A fitted model's guesses (not first-principles results):

LaYIr4Pd5Au2 (F-43m, No. 216) / ML-DFT-r2SCAN / plasma energy ħω_p: 3.40 eV
Pd2InNb (Fm-3m, No. 225), (111) facet / ML-DFT-r2SCAN / work function Φ: 4.72 eV